Machine-learning estimates, not calculations

A Na interstitial defect adjacent to a Sr dopant on a W site in 2H-tungsten diselenide was studied in ML-DFT-HSE06 (remark: shallow levels aren't counted), where its (+/0) CTL above the VBM equals 0.21 eV.

Within estimated DFT-HSE06, a Na dopant on an In site adjacent to an Ag dopant on a Ga site in IGZO (P2/m, monoclinic) (modeled as an ordered alloy) is found to have an association energy (neutral pair from neutral constituents, isolated defects minus complex) of 0.76 eV.